Learned estimates of DFT results for materials that may not exist.

Calculations on Zr–Nb–Cu–N glass (49 at.% Zr, 19 at.% Nb, 18 at.% Cu and 14 at.% N) with ML-r2SCAN meta-GGA (remark: a learned potential made the glass) yield a mean bond distance of 2.940 Å. Calculations on In₅Pd₁₈Sr₃₆Tl₆ (P6̄m2) with ML-r2SCAN meta-GGA yield a plasmonic FOM (−Re ε/Im ε) at 633 nm of 0.45.